Machine-learning estimates, not calculations

formula	symmetry	system	theory	migration barrier [eV]
diamond-cubic Ge	Fd-3m, #227	diffusion of the Cr(Ge)-V(Ge) complex, q = +1	ML-r2SCAN meta-GGA	1.04
θ-Al2O3	C2/m, #12	phosphorus diffusing interstitially, q = +3	surrogate HSE06 hybrid DFT	1.87
fcc Rh	Fm-3m, #225	helium diffusing interstitially	ML-predicted r2SCAN meta-GGA	0.42
BeO	P63mc	Ge migration by the vacancy mechanism, wurtzite, on Be's site, paired with a vacancy of Be, charge 0	ML-HSE06 hybrid DFT	2.33